Rough figures, taken from calculations and perturbed at random.

For the Eb (neutral defects, energy cost of separating the pair) of an aluminum-on-silicon substitution paired with a carbon-on-oxygen substitution in quartz (silicon dioxide) (P3221) (remark: Al_Si–C_O(0) has rearranged away from the named sites), approximate HSE06 yields about 2.03 eV.
Evaluating the Eb (neutral defects, energy cost of separating the pair) for Sb on Ge's site next to Sb on Ge's site in diamond-cubic Ge (Fd-3m) with approximate HSE06 gives -0.28 eV.
Note that the approximate HSE06 Eb (neutral defects, energy cost of separating the pair) for substitutional boron paired with substitutional indium in diamond cubic silicon (Fd-3m) is about 0.56 eV.
In the approximate HSE06 description of substitutional arsenic paired with substitutional germanium in diamond cubic silicon, the Eb (neutral defects, energy cost of separating the pair) is about 0.1 eV.
With exchange and correlation described by approximate HSE06, the Eb (neutral defects, energy cost of separating the pair) for a silicon-on-indium substitution paired with a silicon-on-indium substitution in bixbyite indium(III) oxide is 1.20 eV.
Approximate HSE06 predicts the Eb (neutral defects, energy cost of separating the pair) for substitutional zinc paired with a nickel interstitial defect in diamond cubic silicon to be about 1.1 eV.
The Eb (neutral defects, energy cost of separating the pair) that approximate HSE06 assigns to a sulfur-on-arsenic substitution paired with a tin-on-indium substitution in CuAu-type InGaAs2 (alloy with ordered site occupancy) is -0.3 eV.
The Eb (neutral defects, energy cost of separating the pair) that approximate HSE06 assigns to F on C's site next to Ga on Si's site in 4H-SiC (P63mc) is about 3.96 eV.
This section concerns a cadmium-on-indium substitution paired with a selenium-on-phosphorus substitution in ZB indium(III) phosphide, whose Eb (neutral defects, energy cost of separating the pair) in approximate HSE06 is about 2.23 eV.
The short answer is that the approximate HSE06 Eb (neutral defects, energy cost of separating the pair) for a nitrogen-on-oxygen substitution paired with a sodium-on-tin substitution in alpha-stannous oxide is -0.61 eV.
Approximate HSE06 puts the Eb (neutral defects, energy cost of separating the pair) for a gallium-on-antimony antisite defect paired with a zinc-on-gallium substitution in zinc blende gallium antimonide (remark: Ga_Sb(0) may not be converged) at about 0.1 eV.
